These calculated values have been blurred a little, so none is exact

Q: What does approximate HSE06 give for a complex of Si at an In site and a Zn_In substitution in bixbyite In2O3 [Ia-3] (remark: the host may rearrange around Si_In–Zn_In(+2))?
A: The +2/+1 thermodynamic level below the CBM is 2.33 eV.

Task: estimate the approximate HSE06 result for a complex of N at an O site and Ta at a Hf site in polar orthorhombic HfO2.
Answer: +3/+2 level below the conduction band minimum 4.75 eV

Task: estimate the approximate HSE06 result for the 1NN complex of the La-on-Hf substitution with a single P atom replacing Si in HfSiO4 [I41/amd].
Answer: pair binding energy at total charge -2 0.49 eV

Q: What does approximate HSE06 give for the Hf_Zr substitutional defect paired with C on the O sublattice at nearest-neighbour distance in monoclinic ZrO2?
A: The binding energy of the neutral pair is -0.02 eV.